Predictions of a model fitted to DFT for possibly hypothetical materials (not simulated directly):

## P6422 TaSi2(10-11) on Fm-3m BaS(100)
ML-r2SCAN+rVV10 with HSE06 band edges results
remark: this method failed a lab check
Φ_Bn: 0.7 eV

## I41/amd MoB(001) on Pnnm InS(010)
ML-r2SCAN+rVV10 with HSE06 band edges results
remark: this method failed a lab check
Φ_Bn: 0.6 eV

## LaZn(110)/Bi2Te3(0001)
ML-r2SCAN+rVV10 with HSE06 band edges results
remark: this method failed a lab check
Φ_Bn: -0.6 eV

## Nb5B6(010)/RuS2(100)
ML-r2SCAN+rVV10 with HSE06 band edges results
remark: this method failed a lab check
Φ_Bn: 0.2 eV